monoclinic HfPN<sub>3</sub> [P2<sub>1</sub>/m, #11] was studied in ML-r2SCAN, where its elastic constant (C66) equals 103 GPa.
Within ML-r2SCAN+U+rVV10 shifted to the HSE06 gap, monoclinic KNaVFe<sub>4</sub>Br<sub>16</sub> [P2<sub>1</sub>, #4] is found to have a refractive index at 589 nm of 2.1.
hexagonal YSi<sub>2</sub> (10-10) deposited on orthorhombic SrSnO<sub>3</sub> (010) was studied in ML-r2SCAN+rVV10, where its interface dipole equals 0.9 eV.
Within ML-r2SCAN, tetragonal Al<sub>3</sub>YZn<sub>4</sub> [P4/mmm, #123] is found to have a hydrostatic bulk modulus of 83 GPa.
Within ML-r2SCAN+U, trigonal Cu<sub>2</sub>CoAlO<sub>4</sub> [P-3m1, #164] is found to have a mean phonon frequency of 420 cm-1.
monoclinic MnSbF<sub>5</sub> [Cc, #9] was studied in ML-r2SCAN, where its estimated gap slope with log volume equals 0.1 eV.
tetragonal As<sub>3</sub>N<sub>3</sub>Br<sub>3</sub>F<sub>3</sub> [I4<sub>1</sub>/acd, #142] was studied in ML-r2SCAN+rVV10, where its density equals 3.6 g/cm³.
orthorhombic Ca<sub>2</sub>ZnZrS<sub>5</sub> [Cmc2<sub>1</sub>, #36] was studied in ML-r2SCAN, where its r2SCAN gap without the coupling equals 1.2 eV.
Within ML-r2SCAN, Ti6Co3Cu3Pt2 [P42/mnm] is found to have a lowest plasma frequency of 1.8 eV.
monoclinic Ba<sub>2</sub>BeS<sub>2</sub>Cl<sub>2</sub> [C2/m, #12] was studied in ML-HSEsol, of the electrons alone, at long wavelengths, where its refractive index equals 1.9.
TlHO [Cmc21] was studied in ML-r2SCAN, where its largest longitudinal e equals 0.5 C/m².
Within ML-r2SCAN+rVV10 and r2SCAN, orthorhombic Hg<sub>4</sub>GeAs<sub>4</sub>P<sub>3</sub> [Pna2<sub>1</sub>, #33] is found to have a strongest infrared line's intensity of 164 km/mol.
Within ML-r2SCAN+U, HfAuSi2O7 [C2] is found to have an estimated band gap with spin-orbit coupling of 1.1 eV.
Within ML-r2SCAN, CaAgZnIn [F-43m] is found to have a resistivity times mean free path of 13 ×10⁻¹⁶ Ω m².
Within ML-r2SCAN+rVV10, P42/mnm IrO2(110) on Im-3m Ta(110), fit 3 is found to have a contact potential of 1.1 eV.
Hafnium-site niobium in monoclinic HfO<sub>2</sub> [P2<sub>1</sub>/c, #14] (at the defect's most favorable μ limit) was studied in ML-r2SCAN with HSE06 band edges (remark: further charges may be stable), where its formation energy with Fermi level at valence band top (charge 0) equals 1.0 eV.